Surrogate-model predictions

| compound | space group | case | functional | remark | result |
|---|---|---|---|---|---|
| SiC | P63mc | Mn in interstitial configuration in the 0 charge state, 4H | ML-r2SCAN | - | migration energy 2.29 eV |
| HfZrO4 | Pc | first-neighbour pair formed by an interstitial F atom and Fe on the Hf sublattice, an ordered alloy | surrogate HSE06 | shallow levels aren't counted | thermodynamic -4/-5 level above the valence band 5.41 eV |